Estimates from a network trained on simulations for known or invented materials (not calculations).

compound & space group & method & plasma frequency [eV] \\
\hline
orthorhombic Y8SiAs4S3 & C222 & ML-r2SCAN & 3.8 \\
orthorhombic Co2Po2BrF & Pmm2 & ML-r²SCAN+rVV10 & 1.6 \\
trigonal CaLa3Ni6Ge4 & P3m1 & ML-r2SCAN & 3.5 \\
tetragonal Y5Ti3In2Si5 & I4mm & ML-r2SCAN & 1.8 \\
tetragonal IrPt2Al2 & I4/mmm & ML-r2SCAN & 6.0 \\
monoclinic SiBi4Se & C2 & ML-r²SCAN+rVV10 & 1.9 \\
Zr3Al3Zn2Ga3Rh & P31m & ML-r2SCAN & 3.0 \\
monoclinic Mn8Ge6BPt18 & Pm & ML-r2SCAN & 2.8 \\
tetragonal Na8Sn & I4/mmm & ML-r2SCAN & 3.4 \\
tetragonal Sc5Co2Pd & I4/mcm & ML-r2SCAN & 1.9 \\
ZrRh4Zn3 & R-3m & ML-r2SCAN & 4.3 \\
tetragonal Sr4LaTi4In2Si8Pd8 & P-4m2 & ML-r2SCAN & 2.4 \\